Read every value below as a machine-learned estimate of what the stated method would give, not as a calculation or measurement. Some random noise has been added.

Note that the surrogate r2SCAN+rVV10 interfacial work of separation (both surfaces relaxed, impurity retained by the one that binds it more strongly) for the Pt(001)/HfO2(101) (tetragonal zirconia structure) boundary decorated with 3.3 atoms of B per square nanometre (remark: this method failed a lab check: a work of adhesion's change between two substrates) is about 1.77 J/m2.
This section concerns Bi(0001) on TaN(10-10) (tungsten carbide structure) with Si at a coverage of 1.50 ML trapped beneath the film (remark: not checked against measurements), whose relaxed adhesion energy (work per area to split the interface, minimized over which surface keeps the impurity) in surrogate r2SCAN is 0.3 J/m².
With exchange and correlation described by surrogate r2SCAN+rVV10, the separation energy per unit area (after relaxation, impurity kept on the side that minimizes the energy) for Mo(110) on V-ended A15-type V3Si(001) with 6.9 N atoms per square nanometre trapped beneath the film (remark: this method has passed no lab check, and failed one on pairs that react) is about 4.0 J/m².
For reference, the surrogate r2SCAN+rVV10 relaxed separation energy per unit area for Sn(100) on ruthenium diboride-type OsB2(210) with 1.17 ML of S between them (remark: this method has passed no lab check, and failed one on pairs that react) is 0.87 J/m².
With the surrogate r2SCAN+rVV10 functional, the relaxed separation work for N-ended Ta2N(-12-11) (ε-Fe2N structure) coated with Sr(111), with P at 4.9 atoms per nm² at the boundary (remark: this method has passed no lab check, and failed one on pairs that react) works out to 1.9 J/m2.
Surrogate r2SCAN relaxed work of separation (impurity left on the energetically preferred surface) for Re(0001) on wolframite-type MgWO4(-111) with 4.5e14 S atoms per square centimetre trapped beneath the film (remark: not checked against measurements): about 0.1 J/m2.
The predicted impurity-modified work of separation for the Cd(0001)-on-V-ended cubic perovskite-type SrVO3(001) interface carrying 13.0 Cl atoms per square nanometre (remark: not checked against measurements), using surrogate r2SCAN, is 0.7 J/m².
Method: surrogate r2SCAN+rVV10; property: work of separation (relaxed separated slabs minus the joined interface, per unit area, with the impurity on its preferred side); structure: Ce(111) bonded to C54-type TiSi2(111) with 8.2 atoms/nm² of N in between (remark: this method has passed no lab check, and failed one on pairs that react); value: about 1.6 J/m2.
System: the Sb(0001)/B-ended aluminium diboride-type ZrB2(0001) interface with N at 3.8 atoms per nm² (remark: this method has passed no lab check, and failed one on pairs that react); functional: surrogate r2SCAN+rVV10; relaxed adhesion energy (work per area to split the interface, minimized over which surface keeps the impurity): about 1.08 J/m2.
Based on surrogate r2SCAN, the work of separation after relaxation for an interface holding 2.3 atoms/nm² of H between NiAl(110) and rock salt-type ZrC(001) (remark: not checked against measurements) is estimated at about 1.63 J/m².
In this work, the separation energy per unit area (after relaxation, impurity kept on the side that minimizes the energy) for Mo(110) on TiO2-ended cubic perovskite-type SrTiO3(001) with an amount of H equivalent to 1/4 ML where the two meet (remark: not checked against measurements) at the surrogate r2SCAN level is 1.2 J/m2.
We report the surrogate r2SCAN+rVV10 work of separation (relaxed separated slabs minus the joined interface, per unit area, with the impurity on its preferred side) for the Ag(111)/VN(001) (rock salt structure) interface after the addition of 8.4 atoms/nm² of Cr (remark: this method has passed no lab check, and failed one on pairs that react) as 2.8 J/m².
What does surrogate r2SCAN give for the impurity-modified work of separation of the interface between Ag(001) and IrO2(100) (rutile structure) containing 1.2e15 atoms/cm² of Cl (remark: not checked against measurements)? 0.9 J/m².
In the case of Ga(010) bonded to rock salt-type NaF(001) with Cr impurities at 1.3e15 cm⁻² in between (remark: not checked against measurements), the relaxed work of adhesion from surrogate r2SCAN is 0.6 J/m².
Applied to TaB(111) (CrB structure) covered first with Zr impurities at 7.4e14 cm⁻² and then with CuAu(101) (remark: this method has passed no lab check, and failed one on pairs that react), surrogate r2SCAN+rVV10 gives the relaxed separation energy per unit area as 3.4 J/m².
Surrogate r2SCAN predicts the work of separation for the interface between W(110) and SiO2(101) (α-cristobalite structure) containing S impurities at 4.9e14 cm⁻² (remark: not checked against measurements) to be 0.2 J/m2.
